## Ca2InNbO6 [P21/c]
ML-r²SCANh results
remark: without LO-TO splitting
highest optical phonon frequency at Γ: 792 cm^-1

## ZnPd$_{6}$Cr [P4/mmm, No. 123]
ML-r2SCAN results
remark: without LO-TO splitting
highest optical phonon frequency at Γ: 232 cm^-1

## PdCaF$_{6}$ [R$\bar{3}$, No. 148]
ML-r2SCAN results
remark: without LO-TO splitting
highest optical phonon frequency at Γ: 609 cm^-1

## BaTa2N4 [C2/m]
ML-r²SCAN+rVV10 results
remark: without LO-TO splitting
highest optical phonon frequency at Γ: 932 cm^-1

## Y4FeCu7S12 [C2]
ML-r2SCAN results
remark: without LO-TO splitting
highest optical phonon frequency at Γ: 370 cm^-1

## Zn3TeS2 [Cc]
ML-r²SCAN+rVV10 results
remark: without LO-TO splitting
highest optical phonon frequency at Γ: 311 cm^-1

## VAlNiSe$_{4}$ [I$\bar{4}$, No. 82]
ML-r²SCAN+rVV10 results
remark: without LO-TO splitting
highest optical phonon frequency at Γ: 387 cm^-1

## ZrCs$_{3}$OF$_{5}$ [Pnma, No. 62]
ML-r2SCAN results
remark: without LO-TO splitting
highest optical phonon frequency at Γ: 722 cm^-1

## LiNaSe [Pnma, No. 62]
ML-r2SCAN results
remark: without LO-TO splitting
highest optical phonon frequency at Γ: 381 cm^-1

## PtCuP$_{2}$S$_{6}$ [C2, No. 5]
ML-r²SCAN+rVV10 results
remark: without LO-TO splitting
highest optical phonon frequency at Γ: 596 cm^-1

## Ga$_{8}$Zn$_{3}$BaO$_{16}$ [P$\bar{1}$, No. 2]
ML-HSEsol results
remark: without LO-TO splitting
highest optical phonon frequency at Γ: 757 cm^-1

## AgSeAsS2 [Cmc21]
ML-r2SCAN results
remark: without LO-TO splitting
highest optical phonon frequency at Γ: 395 cm^-1

## ZrCs$_{2}$F$_{6}$ [P$\bar{3}$m1, No. 164]
ML-r2SCAN results
remark: without LO-TO splitting
highest optical phonon frequency at Γ: 571 cm^-1

## NaMgCl3 [R-3]
ML-r²SCAN+U results
remark: without LO-TO splitting
highest optical phonon frequency at Γ: 314 cm^-1

## Al14Mo8O45 [C2/c]
ML-r2SCAN results
remark: without LO-TO splitting
highest optical phonon frequency at Γ: 1037 cm^-1

## NiAsO$_{4}$ [Pnma, No. 62]
ML-r²SCAN+U results
remark: without LO-TO splitting
highest optical phonon frequency at Γ: 879 cm^-1

## Ga$_{3}$SrB$_{2}$Te$_{2}$Se$_{4}$ [P1, No. 1]
ML-r²SCAN+rVV10 results
remark: without LO-TO splitting
highest optical phonon frequency at Γ: 889 cm^-1

## SnBa$_{6}$Sb$_{4}$O$_{18}$ [R$\bar{3}$m, No. 166]
ML-r2SCAN results
remark: without LO-TO splitting
highest optical phonon frequency at Γ: 780 cm^-1

## MoCuBa$_{2}$O$_{6}$ [I4/m, No. 87]
ML-PBEsol+U results
remark: without LO-TO splitting
highest optical phonon frequency at Γ: 775 cm^-1

## SnAuV [P6$_{3}$mc, No. 186]
ML-r2SCAN results
remark: without LO-TO splitting
highest optical phonon frequency at Γ: 214 cm^-1

## SrC$_{4}$O$_{4}$ [I4$_{1}$/amd, No. 141]
ML-r2SCAN results
remark: without LO-TO splitting
highest optical phonon frequency at Γ: 1928 cm^-1

## Y8Bi3Sb3 [C2]
ML-r2SCAN results
remark: without LO-TO splitting
highest optical phonon frequency at Γ: 180 cm^-1

## C$_{30}$H$_{38}$N$_{6}$O$_{4}$ [P$\bar{1}$, No. 2]
ML-r2SCAN results
remark: without LO-TO splitting
highest optical phonon frequency at Γ: 3202 cm^-1

## KSn$_{2}$P$_{3}$O$_{12}$ [R$\bar{3}$c, No. 167]
ML-r2SCAN results
remark: without LO-TO splitting
highest optical phonon frequency at Γ: 1236 cm^-1